Properties predicted by machine learning for real and hypothetical materials:

[ML-r2SCAN meta-GGA] Rh₂Bi₃CaN₃O₁₆ [P-1]: effective mass of electrons = 2.04 m_0
[ML-r2SCAN+rVV10] In₂KI₃ [C2/c]: effective mass of electrons = 0.45 m_0
[ML-r2SCAN+U] CuSb₂F₁₂ [P-1]: effective mass of electrons = 21.8 m_0
[ML-r2SCAN meta-GGA] K₅H₁₁RuPt [P-1]: effective mass of electrons = 1.35 m_0
[ML-r2SCAN+rVV10] C₃₄H₂₂N₂S₆ [P-1]: effective mass of electrons = 4.9 m_0
[ML-r2SCAN+rVV10] GaLiCl₄ [C2/m]: effective mass of electrons = 0.71 m_0
[ML-r2SCAN+rVV10] NaCs₂As₇ [P2₁/c]: effective mass of electrons = 1.04 m_0
[ML-r2SCAN+rVV10] Be₂Zn₂MgTe₅ [Pna2₁]: effective mass of electrons = 0.48 m_0
[ML-r2SCAN meta-GGA] Na₄NCl [R-3m]: effective mass of electrons = 0.28 m_0
[ML-r2SCAN meta-GGA] TaSr₃N₃Cl₂ [P6₃cm]: effective mass of electrons = 0.77 m_0
[ML-r2SCAN+rVV10] Ba₃SrTe₄ [Cmmm]: effective mass of electrons = 0.38 m_0
[ML-r2SCAN meta-GGA] ZnSr₂B₂TeO₉ [P2₁/c]: effective mass of electrons = 0.62 m_0
[ML-r2SCAN meta-GGA] K4ZnNp3O12 [Im-3m]: effective mass of electrons = 2.61 m_0
[ML-r2SCAN+rVV10] K3U2Ag2AtBr14 [Cmc21]: effective mass of electrons = 12.9 m_0
[ML-r2SCAN+rVV10] K3ScSb2S6 [Pmmn]: effective mass of electrons = 0.62 m_0
[ML-r2SCAN+rVV10] Cs7KH4Br4O4 [Iba2]: effective mass of electrons = 0.43 m_0